Rough figures, taken from calculations and perturbed at random

approximate HSE06 predicts that the Si-on-Hf substitution paired with Ti occupying one Hf site at nearest-neighbour distance in monoclinic HfO2 (remark: the host may rearrange around Si_Hf–Ti_Hf(+2)) has a transition level above valence band (+2/+1) of 0.3 eV. approximate HSE06 predicts that the Zn_Sn-H_i pair in rutile SnO2 (P42/mnm) has a 0/-1 level relative to the VBM of 0.82 eV.